Surrogate-model predictions for real and hypothetical materials.

| Crystal | Space group | Theory | Result |
|---|---|---|---|
| monoclinic Sc3In5PdPt | C2/m, #12 | ML-r2SCAN | position of the lowest plasmon resonance 12.4 eV |
| Cm B4C(010) on Pa-3 RuTe2(111), fit 2 | - | ML-r²SCAN+rVV10 | shortest interatomic distance across the interface 2.11 angstrom |